Estimated by a model fitted to DFT

formula; space group; system; method; result
β-Ga2O3; #12; Ca at the Ga position complexed with W at the Ga position; estimated HSE06 hybrid DFT; Eb ((Ca_Ga-W_Ga)× formed from Ca_Ga′ + W_Ga•, positive = bound) 0.51 eV
monoclinic HfO2; #14; Si at the O position complexed with H in an interstitial position; estimated HSE06 hybrid DFT; Eb ((Si_O-H_i)••• formed from Si_O•• + H_i•, positive = bound) 0.73 eV
alpha-Al2O3; R-3c; Be on Al's site next to F on O's site; ML-predicted HSE06 hybrid DFT; Eb ((Be_Al-F_O)′′ formed from Be_Al′ + F_O′, positive = bound) 0.14 eV
2H-MoS2; -; Sb at the Mo position complexed with Ti at the Mo position; estimated HSE06 hybrid DFT; Eb ((Sb_Mo-Ti_Mo)′′′ formed from Sb_Mo′ + Ti_Mo′′, positive = bound) -0.81 eV
diamond cubic Si; #227; H in an interstitial position complexed with a Si interstitial; ML-predicted HSE06 hybrid DFT; Eb (neutral defects, positive = bound) 2.33 eV
B1 MgO; -; P at the Mg position complexed with Ti at the Mg position; surrogate HSE06 hybrid DFT; Eb (EF at midgap, positive = bound) 0.16 eV
bixbyite Y2O3; -; Ca at the Y position complexed with Zn at the Y position; ML-predicted HSE06 hybrid DFT; Eb ((Ca_Y-Zn_Y)′ formed from Ca_Y′ + Zn_Y×, positive = bound) 0.27 eV
InGaZnO4; #10; Be at the Zn position complexed with Zr at the Zn position, an ordered alloy; ML-estimated HSE06 hybrid DFT; Eb (EF at the VBM, positive = bound) -0.09 eV